Machine-learning estimates, not calculations

When the nearest-neighbour configuration of N at an interstitial site and the Zn_Al substitutional defect in α-Al2O3 is calculated with ML-HSE06, the binding energy (positive if they attract) (Fermi level at the valence band's top) is 0.4 eV.
We ran ML-estimated HSE06 on a single K interstitial immediately neighbouring Sn at a site normally held by Si in low quartz (SiO2) and found that its binding energy in the neutral charge state is 2.67 eV.
We ran ML-predicted HSE06 on substitutional Al on the In site directly beside an interstitial Be atom in c-In2O3 and found that its pair binding energy (Al_In(0) + Be_i(+2) → Al_In–Be_i(+2)) is 0.43 eV.
We ran estimated HSE06 on Ga substituting for O paired with N in place of one O atom in zircon, ZrSiO4 and found that its binding energy (positive if they attract) (between neutral defects) is 2.62 eV.
When a nearest-neighbor pair of a Ni atom at an interstitial site and Sr substituting for C in 4H-SiC in P63mc is calculated with ML-predicted HSE06, the binding energy of the pair in charge state 0 is 1.52 eV.
We ran ML-HSE06 on the Mo_Zn-S_O pair in wurtzite ZnO and found that its binding energy associated with Mo_Zn(+2) + S_O(0) → Mo_Zn–S_O(+2) is -0.04 eV.
When a nearest-neighbor pair of substitutional titanium on the zirconium sublattice and lanthanum in place of one zirconium atom in Hf0.5Zr0.5O2 in hafnia's polar orthorhombic form, with Hf and Zr in alternate (001) planes is calculated with ML-estimated HSE06, the fixed-charge binding energy (q = -1) is 0.24 eV.
We ran ML-predicted HSE06 on a nearest-neighbor pair of zinc replacing a germanium atom and indium replacing a germanium atom in alpha-quartz GeO2 and found that its pair binding energy (In_Ge(-1) + Zn_Ge(-2) → In_Ge–Zn_Ge(-3)) is -1.5 eV.